PuScSnPdO6 (C2/m) was studied in ML-DFT (r2SCAN), where its electron effective mass equals 9 electron masses.
Within ML-r2SCAN+rVV10, HgMoAsO2F8 (R-3) is found to have an electron effective mass of 4 electron masses.
Ca4Al2Si2O11 (Cc) was studied in ML-DFT (r2SCAN), where its electron effective mass equals 0.5 electron masses.
Within ML-r2SCAN+rVV10, magnesium molybdate (R-3) is found to have an electron effective mass of 11 electron masses.
Ba4BrN2Cl (Cmcm) was studied in ML-DFT (r2SCAN), where its electron effective mass equals 0.6 electron masses.
Na2TlLaI6 (P-1) was studied in ML-r2SCAN+rVV10, where its electron effective mass equals 4 electron masses.
NdNiS2 (P21/c) was studied in ML-DFT (r2SCAN), where its electron effective mass equals 1.7 electron masses.
Within ML-r2SCAN+rVV10, C14H12F2MgO6 (P21/c) is found to have an electron effective mass of 8 electron masses.
AgScSe2 (P3m1) was studied in ML-DFT (r2SCAN), where its electron effective mass equals 1.0 electron masses.
CsNa4CuSb2 (R-3m) was studied in ML-r2SCAN+rVV10, where its electron effective mass equals 0.3 electron masses.
Within ML-r2SCAN+U, FrCs7U4Br20Cl4 (I4mm) is found to have an electron effective mass of 17 electron masses.
Within ML-r2SCAN+rVV10, K4IrAgSn9 (I4/mcm) is found to have an electron effective mass of 0.6 electron masses.
Within ML-DFT (r2SCAN), NaTaWS4 (Pmmn) is found to have an electron effective mass of 0.7 electron masses.
Within ML-r2SCAN+rVV10, K5NaSc2Br12 (R-3) is found to have an electron effective mass of 14 electron masses.
Within ML-DFT (r2SCAN), Al4GeO8 (F-43m) is found to have an electron effective mass of 0.4 electron masses.
BaFeMn2F8 (P-1) was studied in ML-r2SCAN+U, where its electron effective mass equals 0.6 electron masses.
Within ML-DFT (r2SCAN), BaLu2GeO6 (Pbcn) is found to have an electron effective mass of 0.5 electron masses.
Within ML-DFT (r2SCAN), Rb2S2O3·N2O (C2/m) is found to have an electron effective mass of 0.7 electron masses.
Within ML-r2SCAN+U, K2NiV2O7 (P-421m) is found to have an electron effective mass of 23 electron masses.
Within ML-r2SCAN+rVV10, Fr2Na3H5 (C2/m) is found to have an electron effective mass of 0.5 electron masses.
Fr3Sn3GeSe7S3 (P-1) was studied in ML-r2SCAN+rVV10, where its electron effective mass equals 1.2 electron masses.
Within ML-r2SCAN, without spin-orbit coupling, over all directions, Bi4CaO9 (P2/c) is found to have an electron effective mass of 1.2 electron masses.
Within ML-DFT (r2SCAN), KLiBi2Ti4O12 (Amm2) is found to have an electron effective mass of 1.4 electron masses.
Within ML-DFT (r2SCAN), ZnBaZr2O6 (R3) is found to have an electron effective mass of 0.9 electron masses.